The ML-estimated bulk modulus of Zr3Ge (Pm-3n) is usually quoted as 90 GPa.
The ML-estimated Youngs modulus of Cr1 S4 Ta1 is usually quoted as 77 GPa.
The ML-estimated bulk modulus of Pr2Ta4Fe is usually quoted as 84 GPa.